Neural-network predictions for materials that may not exist.

We ran ML-r2SCAN and HSE06 on Ga₂Tc₂O₇ (gallium technetium oxide) [#227] and found that its static dielectric constant is 28.5.
When SrCuSbOTe₂ [#11] is calculated with ML-DFT (r2SCAN), the static dielectric constant is 58.3.
We ran ML-DFT (r2SCAN) on YKW₂O₈ (yttrium potassium tungsten oxide) [#13] and found that its static dielectric constant is 11.7.
We ran ML-DFT (r2SCAN) on RbZn₄As₃ (rubidium zinc arsenide) [#123] and found that its static dielectric constant is 23.6.